- bilayer V2GaSe2: ML-r2SCAN+rVV10 (remark: this method failed a lab check) work of separation 0.373 J/m²
- two-layer PbV2Te4 slab: ML-r2SCAN+rVV10 (remark: this method failed a lab check) work of separation 0.367 J/m²
- two-layer Ta2CS2 slab: ML-r2SCAN+rVV10 (remark: this method failed a lab check) work of separation 0.385 J/m²
- two-layer Mg2SeO3 slab: ML-r2SCAN+rVV10 (remark: this method failed a lab check) work of separation 0.350 J/m²
- two-layer CrSiTe3 slab: ML-r2SCAN+rVV10 (remark: this method failed a lab check) work of separation 0.274 J/m²
- bilayer La2I5: ML-r2SCAN+rVV10 (remark: this method failed a lab check) work of separation 0.222 J/m²
- bilayer BaSnF4: ML-r2SCAN+rVV10 (remark: this method failed a lab check) work of separation 0.322 J/m²
- two-layer ZrTeS4 slab: ML-r2SCAN+rVV10 (remark: this method failed a lab check) work of separation 0.254 J/m²